# Surrogate-model predictions for possibly hypothetical materials

When CaBa2Ir intermetallic [#194] is calculated with ML-r2SCAN, the reflectivity at the bottom of the spectral dip is 36 %.